ML-r²SCAN gives InLa4Si [#11] a predicted band gap of 0.0 eV.